Surrogate-model predictions

ML-predicted r2SCAN+rVV10 run on Zn(0001) on W-terminated W₂B(001) (CuAl2 type) (remark: this method has passed no lab check, and failed one on pairs that react) finished: work of interfacial separation per unit area = 3.51 J/m^2
ML-predicted r2SCAN+rVV10 run on I4/mcm Mo₅Si₃(110) on Pm3̄m ScPt₃(111) finished: interface separation energy = 4.08 J/m^2
ML-predicted r2SCAN+rVV10 run on I41/amd Sn(110) on Pmmn CuTe(001) finished: interface separation energy = 0.49 J/m^2
ML-predicted r2SCAN+rVV10 run on Pd(111) on Bi₂O₃(010) (bismite type) (remark: this method failed a lab check: a work of adhesion's change between two substrates) finished: work of interfacial separation per unit area = 1.03 J/m^2
ML-predicted r2SCAN+rVV10 run on Cmcm CaTi2O4(001) on R-3c AlF3(01-12) (remark: this method failed a lab check: work of separation) finished: interface separation energy = 1.23 J/m^2
ML-predicted r2SCAN+rVV10 run on I4mm Pb₂ZrTiO₆(110) [perovskite (100)] on P6₃/m PrBr₃(101̄1) finished: interface separation energy = 0.44 J/m^2
ML-predicted r2SCAN+rVV10 run on Pm3̄n V₃Si(111) on Fm3̄m ThO₂(111) (remark: this method failed a lab check: work of separation) finished: interface separation energy = 2.33 J/m^2
ML-predicted r2SCAN+rVV10 run on Fm3̄m Pt(111) on P6₃/mmc K₃Bi(0001) (remark: this method failed a lab check: work of separation) finished: interface separation energy = 1.47 J/m^2
ML-predicted r2SCAN+rVV10 run on P63/mmc Ti2AlN(0001) on P-6m2 WN(10-10) finished: interface separation energy = 4.86 J/m^2
ML-predicted r2SCAN+rVV10 run on Immm K₂PtS₂(011) on Immm Rb₂PtS₂(011) finished: interface separation energy = 0.77 J/m^2
ML-predicted r2SCAN+rVV10 run on Li(110) on Li₃PO₄(010) (lithiophosphate type) (remark: this method failed a lab check: a work of adhesion's change between two substrates) finished: work of interfacial separation per unit area = 0.67 J/m^2
ML-predicted r2SCAN+rVV10 run on Pm-3m PdCu3(100) on Pm-3m YMg(110) finished: interface separation energy = 3.31 J/m^2